Machine-learning estimates, not calculations

silicon-I, Ag_Si-C_i pair
functional: surrogate DFT-HSE06
remark: shallow levels aren't counted
Ec − ε(−1/−2): 0 eV